# Approximate values from a learned model (not calculations)

With ML-r2SCAN, we obtain for ZrAsCoPt in F4̄3m, no. 216 a G of 31 GPa.
Calculations on trigonal GaPO₄(0001) covered by cubic TmTl(100) with ML-r2SCAN+rVV10 with HSE06 band edges (remark: this method failed a lab check; 4f levels left out) yield an n-type SBH of 1.2 eV.